Machine-learning estimates for possibly hypothetical materials

ML-r2SCAN predicts that Sc2MnCo2B4Ir (space group I-4m2) has a plasma energy of 3.13 eV. ML-r2SCAN with HSE06 band edges gives Cr3Ga on c-BN(001) (remark: this method failed a lab check) an Ec − EF at the interface of 3.23 eV. ML-r2SCAN predicts that CaMgAu4In2 (space group R-3m) has a plasma energy of 6.48 eV. ML-r2SCAN predicts that crystalline V3AlN4 on amorphous HfO2 with 2 O/nm² between them (remark: a learned potential made the glass; this method failed a lab check) has an effective work function of 4.44 eV. ML-r2SCAN predicts that Ni65Zr27P5Sc3 metallic glass (remark: a learned potential made the glass) has a per-atom formation energy of -0.42 eV atom⁻¹. ML-r2SCAN+rVV10 gives CdSbTe3 (2L) (remark: this method failed a lab check) a reversible work of separation per unit interface area of 0.347 J/m^2. ML-r2SCAN with HSE06 band edges gives Te_{Zn} in Ba3Zn3Te2O12 (space group Ia-3d) (remark: further charges may be stable) a trap level Et − Ev (+/0) of 3.03 eV. ML-r2SCAN+rVV10 with HSE06 band edges predicts that Pm-3m Sc3InN(110) on Pnma LaFeO3(100) (remark: this method failed a lab check) has an Ec − EF at the interface of 0.98 eV. ML-r2SCAN gives Ba2YbBiO6 (space group R-3) a B0 of 127 GPa. ML-r2SCAN gives a single gold impurity atom in omega-Hf a solution enthalpy referenced to the pure solute element of -0.45 eV. ML-HSE06+SOC predicts that In0.6875Ga0.3125As/Al0.75Ga0.25As0.9375Sb0.0625 on In0.375Al0.625As(001) (remark: this method failed a lab check) has a valence band step from the second layer to the first layer of 0.31 eV. ML-r2SCAN gives the a-SiO2/a-HfO2 heterostructure with a ternary oxide interlayer of 50 cation% Ga and 50 cation% Sn (remark: a learned potential made the glass; this method failed a lab check; the HfO2 is largely crystalline) a threshold voltage shift ΔVth of 0.045 V. ML-r2SCAN+rVV10 gives a-La2O3-MgO (molar ratio 90.5:9.5) (remark: a learned potential made the glass) an elastic modulus of 76 GPa. ML-r2SCAN+rVV10 with HSE06 band edges predicts that Bi2Se3 monolayer supported on Ag(110) (remark: this method failed a lab check) has an Ec − EF at the interface of -0.89 eV. ML-HSE06 predicts that Y_{In} in InAlS3 (space group Cc) (remark: further charges may be stable) has a trap level Et − Ev (0/−) of 2.90 eV. ML-r2SCAN+rVV10 with HSE06 band edges gives ZrNCl monolayer supported on Cd(10-10) (remark: this method failed a lab check) an Ec − EF at the interface of 0.16 eV. an ML model of a learned potential predicts that a-Ge67As22Se6Sb5 has a dens. of 4.96 g/cm3. ML-r2SCAN predicts that Sc2ZrTaOs3Ir (space group P63mc) has a plasma energy of 3.27 eV. ML-r2SCAN gives Ca2MgO3 (space group C2/c) (remark: without LO-TO splitting) a highest-frequency Γ mode without LO–TO splitting of 586 cm⁻¹. ML-r2SCAN predicts that a dilute Se solute in Mo (space group Im-3m) has a solution enthalpy referenced to the pure solute element of 1.50 eV. ML-r2SCAN predicts that Li2ZnGeSe4 (space group Pc) has a static dielectric constant κ of 8.0. ML-r2SCAN with HSE06 band edges gives a CuAl contact on AlGaSb2(001) (remark: this method failed a lab check) an Ec − EF at the interface of 0.41 eV. ML-r2SCAN+rVV10 predicts that Sr3CaO4 (space group Cmmm) has a shear modulus of 65 GPa. ML-r2SCAN gives Y3Sc2Mn6Pt3 (space group P31m) a formation enthalpy of -0.58 eV atom⁻¹. ML-r2SCAN+rVV10 gives a-ZrO2-WO3-HfO2-TeO2 (molar ratio 55:31:9:5) (remark: a learned potential made the glass) an elastic modulus of 84 GPa. ML-r2SCAN with HSE06 band edges predicts that Li_{Ca} in Ruddlesden-Popper Ca3Ti2O7 (in the growth that favours it most) (remark: further charges may be stable) has a defect formation energy E^f for a mid-gap Fermi level of 0.75 eV. ML-r2SCAN+rVV10 with HSE06 band edges gives the La(001)/YF3(010) interface an Ec − EF at the interface of 2.35 eV. ML-r2SCAN gives Cs2GaSnF9 (space group C2/c) an effective mass of holes of 24.4 m₀. ML-r2SCAN with HSE06's shift predicts that amorphous Ge24Sn8Se68 (remark: a learned potential made the glass; this method failed a lab check) has a predicted Tauc optical gap of 1.46 eV. ML-r2SCAN+rVV10 gives a-As47S36Sb17 (remark: a learned potential made the glass) an elastic modulus of 21.0 GPa. ML-r2SCAN+U gives Ra2PrV3O11 (space group P21/c) a formation enthalpy of -3.01 eV atom⁻¹. ML-r2SCAN+rVV10 predicts that Rb2Y2NpS6 (space group C2/m) has an effective mass of electrons of 7.1 m₀.